formula  symmetry  theory  me* [m₀]
Na₂CoAgH₆  P3̄m1  ML-r²SCAN  0.70